Estimated by a model fitted to DFT

formula  theory  remark  work of separation [J/m²]
Ta(110) (Im-3m)/SnSb2Te4(0001) (R-3m) junction  ML-estimated r2SCAN+rVV10  this method failed a lab check: work of separation  2.66